{"formula": "Ca3Au on Cd2SeTe(110)", "xc": "ML-r2SCAN with HSE06 band edges", "remark": "this method failed a lab check", "electron barrier [eV]": -0.42}
{"formula": "Cr3Si/GaN(0001) contact", "xc": "ML-r2SCAN with HSE06 band edges", "remark": "this method failed a lab check", "electron barrier [eV]": 0.74}
{"formula": "LuB2/ZnS(001) contact", "xc": "ML-r2SCAN with HSE06 band edges", "remark": "this method failed a lab check", "electron barrier [eV]": 0.91}
{"formula": "NbB2 on 4H-SiC(000-1)", "xc": "ML-r2SCAN with HSE06 band edges", "remark": "this method failed a lab check", "electron barrier [eV]": 0.47}
{"formula": "ScRe2 on AlN(000-1)", "xc": "ML-r2SCAN with HSE06 band edges", "remark": "this method failed a lab check", "electron barrier [eV]": 1.02}
{"formula": "NbNi3/Si(100) contact, with In segregation", "xc": "ML-r2SCAN with HSE06 band edges", "remark": "this method failed a lab check", "electron barrier [eV]": 0.52}
{"formula": "HfB2/AlN(10-10) contact", "xc": "ML-r2SCAN with HSE06 band edges", "remark": "this method failed a lab check", "electron barrier [eV]": 2.63}
{"formula": "TiC/ZnO(10-10) contact", "xc": "ML-r2SCAN with HSE06 band edges", "remark": "this method failed a lab check", "electron barrier [eV]": -0.21}
{"formula": "LaIr5 on GaSb(001)", "xc": "ML-r2SCAN with HSE06 band edges", "remark": "this method failed a lab check", "electron barrier [eV]": 0.26}
{"formula": "V/AlN(10-10) contact", "xc": "ML-r2SCAN with HSE06 band edges", "remark": "this method failed a lab check", "electron barrier [eV]": 2.40}
{"formula": "ZrNi3/Si(110) contact, with Pd segregation", "xc": "ML-r2SCAN with HSE06 band edges", "remark": "this method failed a lab check", "electron barrier [eV]": 0.54}
{"formula": "ErPt3/InP(100) contact", "xc": "ML-r2SCAN with HSE06 band edges", "remark": "this method failed a lab check; 4f levels left out", "electron barrier [eV]": 0.34}
{"formula": "VIr on AlGaN2(000-1)", "xc": "ML-r2SCAN with HSE06 band edges", "remark": "this method failed a lab check", "electron barrier [eV]": 1.55}
{"formula": "ScCu2Ga/BAs(110) contact", "xc": "ML-r2SCAN with HSE06 band edges", "remark": "this method failed a lab check", "electron barrier [eV]": 1.50}
{"formula": "Mg2La/6H-SiC(0001) contact", "xc": "ML-r2SCAN with HSE06 band edges", "remark": "this method failed a lab check", "electron barrier [eV]": 0.93}
{"formula": "Hf2Si on α-Ga2O3(11-20)", "xc": "ML-r2SCAN with HSE06 band edges", "remark": "this method failed a lab check", "electron barrier [eV]": 0.17}